Estimates for ideal, clean interfaces

P63/mmc Ru(0001) on P4/nmm BiOCl(001) was studied in surrogate r²SCAN+rVV10 (remark: this method failed a lab check: work of separation), where its work of interfacial separation equals 0.6 J/m^2.

a ZrMo2 (100) [Fd-3m]/dicalcium germanide (001) [Pnma] stack was studied in surrogate r²SCAN+rVV10 (remark: this method failed a lab check: work of separation), where its work of interfacial separation equals 2.1 J/m^2.